Estimates, from a fitted model

compound | ML-estimated band-gap energy [eV]
Ti0.85Ba0.15O2: 3.1
Ca₂NiTeO₆: 3.7
CsSmP2O7: 6.6
LiBiO₃: 2.4
Bi3GaO6: 2.9
Cs₃Bi₇Te₁₀S₂: 0.33
CSiS: 2.6
Sr₀.₂Eu₀.₈H₂: 1.8
CuBiP₂S₆: 1.5
BiOBr₀.₇I₀.₃: 2.0
NaAs: 1.1
Zr₂S₀.₉₂Se₀.₀₈N₂ (P6₃/mmc, #194): 2.8
LaRuAsO₆: 1.6
K3InP2: 1.4
MnSe₁.₇₅S₀.₂₅: 1.5
ScSiO₃: 5.8
CdGe₃Te₇Se₂: 0.8
Cs2AgBiI0.08Br5.92: 2.2
K₄Ge₀.₉Si₀.₁Se₄: 2.4
CuGaS₀.₂₅Se₁.₇₅: 1.7
Ag2AsHgS2Se2: 1.6
Sb₀.₉₈Bi₀.₀₂OsS: 1.0
Ca₂CeTeO₆: 2.5
NaSrAs3O9: 4.8